Estimates, from a fitted model

compound | ML-estimated volume per atom [Å³]
Ag<sub>3</sub>F<sub>6</sub>O<sub>24</sub>P<sub>6</sub>V<sub>2</sub> is 13.9
DyO<sub>3</sub>Sm is 14.5
Cu<sub>3</sub>LaSi is 16.9
SiH<sub>6</sub>C<sub>5</sub>NI<sub>3</sub> (P2<sub>1</sub>/c, no. 14) is 17.8
Os5.94Co0.06C19SO19 is 16.7
Na13P4Br3N10 is 15.4
H<sub>7</sub>O<sub>8</sub>PS is 9.7
F<sub>3</sub>H<sub>2</sub>O<sub>3</sub>ReRu is 11.6
Zn<sub>0.95</sub>Fe<sub>0.05</sub>S is 19.8
F<sub>4</sub>Rb<sub>2</sub>SeTe is 22
Zr<sub>0.1</sub>La<sub>0.9</sub>B<sub>4</sub> (P4/mbm, no. 127) is 11.1
Fe5GdGe4 is 14.5
Cmcm SrLuAgSe3 is 25
As<sub>2</sub>O<sub>2.55</sub>S<sub>0.45</sub> is 16.9
AgInO<sub>12</sub>V<sub>4</sub> (P2<sub>1</sub>/c, no. 14) is 14.3
ILaO<sub>3</sub>Se (P4/nmm, no. 129) is 20
Nd3Mo3O11 is 12.9
As<sub>4</sub>Hg<sub>2</sub>S<sub>18</sub>Sr<sub>3</sub>Y<sub>2</sub> is 24
S<sub>11</sub>Tb<sub>2</sub>Te<sub>4</sub> is 25
K4B9S9 is 20
F<sub>6</sub>MoNi is 12.9
Ca3Zn2P2GeH4S14 is 19.6
C6H2F2PO is 12.0
Cl<sub>4</sub>NaY (Pbcn, no. 60) is 27
Ba<sub>3</sub>CoGeO<sub>6</sub> is 16.5
Na<sub>2</sub>BH<sub>4</sub>C<sub>6</sub>SeF<sub>3</sub> is 12.6
HgK<sub>2</sub>O<sub>8</sub>SrV<sub>2</sub> is 15.8
AsCd<sub>7</sub>NaS<sub>12</sub>Zn<sub>3</sub> is 23
Na2O2FI is 16.2
Ag2CdSiS4 is 22
BaSr<sub>2</sub>Al<sub>0.95</sub>Fe<sub>0.05</sub>O<sub>4</sub>F is 15.0
AlCeO6Pr2 is 13.4